Neural-network predictions for possibly hypothetical materials (not first-principles results)

ML-r2SCAN run on F6RhSc (R-3), (0001) face, from the bulk band edges finished: ionization energy = 8.29 eV
ML-r2SCAN run on amorphous SiYMgAlOxNy (Si:Y:Mg:Al = 50:27:16:7, O:N = 87:13) (remark: a learned potential made the glass) finished: static dielectric constant = 9.8
ML-r2SCAN+U run on Na2NiAlF7 (Imma) finished: electron effective mass = 9.1 electron masses
ML-r2SCAN run on F6MgPt (Fm-3m) finished: hole mass = 4.2 m_e
ML-PBEsol run on Al6GeSc3 (Cmmm), (150) face finished: work function = 3.99 eV
ML-r2SCAN with HSE06's shift run on amorphous Si57B34Zr9 oxide (remark: a learned potential made the glass; this method failed a lab check) finished: estimated Tauc gap = 6.31 eV
ML-r2SCAN+U run on CrCuGe2O6 (P43212) finished: shear modulus = 62 GPa
an ML model of a dielectric-dependent hybrid + spin-orbit coupling run on β-Al0.5In0.25Ga1.25O3/β-In0.75Sc1.25O3 heterostructure, pseudomorphic on β-Ga2O3(−201) (remark: this method failed a lab check) finished: electron barrier from the first layer into the second = 0.58 eV